- MnAg2Zn10 (Fmmm): ML-DFT (r2SCAN) average interband ε₂ between 800 and 2500 nm 55.7
- Ti8MoP3Ir9 (P3m1): ML-DFT (r2SCAN) average interband ε₂ between 800 and 2500 nm 31.2
- Zr2NiSi3 (Fmmm): ML-DFT (r2SCAN) average interband ε₂ between 800 and 2500 nm 35.1
- RhNb3S6 (P6322): ML-DFT (r2SCAN) average interband ε₂ between 800 and 2500 nm 17.3
- DyNi3Zn (P4mm): ML-DFT (r2SCAN) average interband ε₂ between 800 and 2500 nm 46.7
- Nb5Ga4Ir (P4/mmm): ML-DFT (r2SCAN) average interband ε₂ between 800 and 2500 nm 43.1
- Ga2BaSn4 (C2/m): ML-DFT (r2SCAN) average interband ε₂ between 800 and 2500 nm 44.8
- Ba2HfFeCoP4 (P1): ML-DFT (r2SCAN) average interband ε₂ between 800 and 2500 nm 15.7
- Ba6Al4Zn3Pt3 (P-4m2): ML-DFT (r2SCAN) average interband ε₂ between 800 and 2500 nm 30.8
- Pb2Pd4SnSb (R-3m): ML-DFT (r2SCAN) average interband ε₂ between 800 and 2500 nm 33.1
- Y9Al2GaNi2S5 (I4/mmm): ML-DFT (r2SCAN) average interband ε₂ between 800 and 2500 nm 24.8
- Ca2Ir2Ga2B (C2/m): ML-DFT (r2SCAN) average interband ε₂ between 800 and 2500 nm 22.5